# Estimates from a network trained on simulations for materials that may not exist (not first-principles results)

## AlB2-type ThNi₂
ML-r2SCAN results
Poisson ratio: 0.411

## PaAl₃ [P6₃/mmc]
ML-r2SCAN results
Poisson ratio: 0.255

## MnNi₃Zn₄ [P4/mmm]
ML-r2SCAN results
Poisson ratio: 0.328

## CaTi₄Si [P-6m2]
ML-r2SCAN results
Poisson ratio: 0.266